Learned estimates of DFT results (not simulated directly):

[ML-r²SCAN] orthorhombic CaVO3F2 in Cmce: conduction-band effective mass = 7.5 mₑ
[ML-r²SCAN+rVV10] triclinic C9H11Cl3Ta2O5 in P-1: conduction-band effective mass = 14.5 mₑ
[ML-r²SCAN] Rb3PrLu2C6O18 in P21: conduction-band effective mass = 2.62 mₑ
[ML-r²SCAN+rVV10] orthorhombic TiSnO4 in Cmmm: conduction-band effective mass = 0.79 mₑ
[ML-r²SCAN+U] NaTlMo2O8 in C2/c: conduction-band effective mass = 2.38 mₑ
[ML-r²SCAN] triclinic Na2H4Se2O7 in P-1: conduction-band effective mass = 2.57 mₑ
[ML-r²SCAN+rVV10] orthorhombic Ga7BiTe12 in Fmm2: conduction-band effective mass = 0.44 mₑ
[ML-r²SCAN] triclinic Co3Fe(PO4)4 in P-1: conduction-band effective mass = 26.2 mₑ